Approximate values from a learned model for materials that may not exist (not calculations)

Mg3MoN4 (Pmn2_1, #31), Al-for-Mg substitution (Al_Mg)
functional: ML-HSE06
remark: further charges may be stable
(+/0) charge transition level above the VBM: 3.47 eV

BaNbO6Sb (P-31c, #163), Mn-for-Nb substitution (Mn_Nb)
functional: ML-HSE06
remark: further charges may be stable
(+/0) charge transition level above the VBM: 0.47 eV

AlO3Si (P-31m, #162), vacant O site (Va_O)
functional: ML-r2SCAN with HSE06 band edges
remark: further charges may be stable
(+/0) charge transition level above the VBM: 2.20 eV

Bi6GeTe10 (R-3m, #166), Co-for-Ge substitution (Co_Ge)
functional: ML-HSE06
remark: further charges may be stable
(+/0) charge transition level above the VBM: 0.04 eV

Ag2HgSnS4 (I-4), Sr on Ag's site
functional: ML-r2SCAN with HSE06 band edges
remark: further charges may be stable
(+/0) charge transition level above the VBM: 1.04 eV

As2BaMg2 (P-3m1, #164), vanadium-for-Mg substitution
functional: ML-HSE06
remark: further charges may be stable
(+/0) charge transition level above the VBM: 0.79 eV

CuPSe3Tl (P2_1/c, #14), S-for-Se substitution (S_Se)
functional: ML-DD-RSH-CAM
remark: further charges may be stable
(+/0) charge transition level above the VBM: 0.10 eV

N3Sc2Y (P-3m1, #164), Hf-for-Sc substitution (Hf_Sc)
functional: ML-DD-RSH-CAM
remark: further charges may be stable
(+/0) charge transition level above the VBM: 0.94 eV

LiCuSiSe3 (P1), Si on Cu's site
functional: ML-r2SCAN with HSE06 band edges
remark: further charges may be stable
(+/0) charge transition level above the VBM: 1.51 eV

BaSe2 (C2/c), F on Se's site
functional: ML-DD-RSH-CAM
remark: further charges may be stable
(+/0) charge transition level above the VBM: 0.63 eV

Ca2TiO4 (Pnma), Nb on Ti's site
functional: ML-DD-RSH-CAM
remark: further charges may be stable
(+/0) charge transition level above the VBM: 6.06 eV

AsIn7Se10Zn (P-3m1, #164), antisite In on the Zn sublattice (In_Zn)
functional: ML-HSE06
remark: further charges may be stable
(+/0) charge transition level above the VBM: 0.73 eV

Ge2NiO5 (P-1, #2), O self-interstitial (O_i)
functional: ML-HSE06
remark: further charges may be stable
(+/0) charge transition level above the VBM: 0.92 eV

CdCu2GeSe2Te2 (Fmm2, #42), H at an interstitial site (H_i)
functional: ML-HSE06
remark: further charges may be stable
(+/0) charge transition level above the VBM: 0.60 eV

K2O3Ti (Cmcm, #63), Ba-for-K substitution (Ba_K)
functional: ML-r2SCAN with HSE06 band edges
remark: further charges may be stable
(+/0) charge transition level above the VBM: 4.43 eV

Ca2Ta2O7 (C2/m), Cl on O's site
functional: ML-HSE06
remark: further charges may be stable
(+/0) charge transition level above the VBM: 4.52 eV

GaIn7P8 (F-43m, #216), S-for-P substitution (S_P)
functional: ML-r2SCAN+rVV10 with HSE06 band edges
remark: further charges may be stable
(+/0) charge transition level above the VBM: 1.42 eV

GaP2Y (P-4m2, #115), Zr-for-Y substitution (Zr_Y)
functional: ML-HSE06
remark: further charges may be stable
(+/0) charge transition level above the VBM: 0.97 eV

O20Sn7Ti3 (Cmmm, #65), Nb-for-Ti substitution (Nb_Ti)
functional: ML-HSE06
remark: further charges may be stable
(+/0) charge transition level above the VBM: 2.94 eV

TeSe2 (R-3m), interstitial Zn
functional: ML-HSE06
remark: further charges may be stable
(+/0) charge transition level above the VBM: 0.38 eV

SrTe2Zn2 (P-3m1, #164), Zn self-interstitial (Zn_i)
functional: ML-r2SCAN with HSE06 band edges
remark: further charges may be stable
(+/0) charge transition level above the VBM: 0.47 eV

Cs3Rb9I4O4 (Pm-3m), La on Rb's site
functional: ML-r2SCAN+rVV10 with HSE06 band edges
remark: further charges may be stable
(+/0) charge transition level above the VBM: 2.05 eV

BaCa5Te6 (C2/m, #12), Ce-for-Ca substitution (Ce_Ca)
functional: ML-HSE06
remark: further charges may be stable
(+/0) charge transition level above the VBM: 1.90 eV

RbCsS (Pnma), interstitial Rb
functional: ML-HSE06
remark: further charges may be stable
(+/0) charge transition level above the VBM: 3.18 eV